Machine-learning estimates, not calculations

Pnma Pt2Ge3(100) on P63/mmc YSF(0001)
functional: ML-r²SCAN+rVV10
remark: this method failed a lab check: work of separation
work of separation: 0.6 J/m²

film of Ta₂Se (001) [P4/nmm] on TiO₂ (112) [I4₁/amd]
functional: ML-r²SCAN+rVV10
remark: this method failed a lab check: work of separation
work of separation: 0.4 J/m²

film of MoN (11-20) [P6₃mc] on CoPt (001) [P4/mmm]
functional: ML-r²SCAN+rVV10
work of separation: 4 J/m²

film of TiO₂ (110) [P4₂/mnm] on HfO₂ (101) [P4₂/nmc]
functional: ML-r²SCAN+rVV10
work of separation: 1.8 J/m²

Fm-3m PtIn2(110) on I4/mcm Ta5Si3(110)
functional: ML-r²SCAN+rVV10
work of separation: 3.2 J/m²

film of AlF₃ (10-14) [R-3c] on SiO₂ (100) [P4₁2₁2]
functional: ML-r²SCAN+rVV10
work of separation: 2.5 J/m²

film of PtAl (100) [P2₁3] on Hf₃AlN (021) [Cmcm]
functional: ML-r²SCAN+rVV10
work of separation: 3.5 J/m²

film of AuI (001) [P4₂/ncm] on Sr₃As₄ (110) [Fdd2]
functional: ML-r²SCAN+rVV10
work of separation: 0.3 J/m²

film of Ga (111) [Cmce] on InS (010) [Pnnm]
functional: ML-r²SCAN+rVV10
remark: this method failed a lab check: work of separation
work of separation: 1.1 J/m²

film of W (100) [Im-3m] on NaCl (100) [Fm-3m]
functional: ML-r²SCAN+rVV10
remark: this method failed a lab check: work of separation
work of separation: 0.5 J/m²

film of La₂BiO₂ (101) [I4/mmm] on Hf₅Te₄ (110) [I4/m]
functional: ML-r²SCAN+rVV10
work of separation: 1.1 J/m²

film of YSi₂ (10-10) [P6/mmm] on Ag (100) [Fm-3m]
functional: ML-r²SCAN+rVV10
work of separation: 2.4 J/m²

film of NiAs (10-11) [P6₃/mmc] on SrGa₄ (103) [I4/mmm]
functional: ML-r²SCAN+rVV10
work of separation: 1.8 J/m²

Fm-3m Cs2GeF6(110) on I41/amd HfSiO4(101)
functional: ML-r²SCAN+rVV10
work of separation: 0.5 J/m²

film of ScPO₄ (100) [I4₁/amd] on HfSiO₄ (100) [I4₁/amd]
functional: ML-r²SCAN+rVV10
work of separation: 2.4 J/m²

Fm-3m TbN(100) on P4/nmm PrSF(001)
functional: ML-r²SCAN+rVV10
work of separation: 0.9 J/m²

film of HfMo₂ (110) [Fd-3m] on LaCuO₃ (11-20) [R-3c]
functional: ML-r²SCAN+rVV10
work of separation: 6.2 J/m²

film of MoSi₂ (110) [I4/mmm] on RuO₂ (101) [P4₂/mnm]
functional: ML-r²SCAN+rVV10
work of separation: 2.9 J/m²

film of TiO (20-1) [C2/m] on MgO (100) [Fm-3m]
functional: ML-r²SCAN+rVV10
remark: this method failed a lab check: work of separation
work of separation: 2.2 J/m²

film of SrRuO₃ (100) [Pnma] on CuAlSe₂ (110) [I-42d]
functional: ML-r²SCAN+rVV10
remark: this method failed a lab check: work of separation
work of separation: 1.8 J/m²

film of ThNi₂ (10-11) [P6/mmm] on ZrAl₃ (001) [I4/mmm]
functional: ML-r²SCAN+rVV10
work of separation: 3.3 J/m²

Fm-3m Ca(111) on P-62m CaAgP(0001)
functional: ML-r²SCAN+rVV10
remark: this method failed a lab check: work of separation
work of separation: 1 J/m²

film of K₂Se₃ (010) [Cmc2₁] on SmSF (001) [P4/nmm]
functional: ML-r²SCAN+rVV10
work of separation: 0.5 J/m²

film of CuAu₃ (110) [Pm-3m] on Mg₃NF₃ (100) [Pm-3m]
functional: ML-r²SCAN+rVV10
remark: this method failed a lab check: work of separation
work of separation: 1.3 J/m²